tetragonal CrNi₉La₂ (space group P4/mmm)
functional: ML-r2SCAN meta-GGA
elastic modulus c66: 64.5 GPa